ML estimates for real and hypothetical materials (not first-principles results).

## RbAg2In9 (I41/amd)
ML-DFT (r2SCAN) results
elastic shear modulus: 11.7 GPa

## intermetallic Ti2VGa (Ama2)
ML-DFT (r2SCAN) results
elastic shear modulus: 62 GPa

## calcium hafnium tin nitride (Ca2HfSnN4) (C2/m)
ML-r2SCAN+rVV10 results
elastic shear modulus: 119 GPa

## Na9U3Mn6Al9O32 (R-3m)
ML-r2SCAN+U results
elastic shear modulus: 68 GPa

## thallium strontium selenide (Tl4SrSe7) (Pc)
ML-r2SCAN+rVV10 results
elastic shear modulus: 8.8 GPa

## C10H10BrClN2OS (P-1)
ML-r2SCAN+rVV10 results
elastic shear modulus: 5.4 GPa

## Mg3RuH6O (P4/mbm)
ML-DFT (r2SCAN) results
elastic shear modulus: 59 GPa

## palladium titanium nitride (Pd2Ti4N3) (P-3m1)
ML-DFT (r2SCAN) results
elastic shear modulus: 98 GPa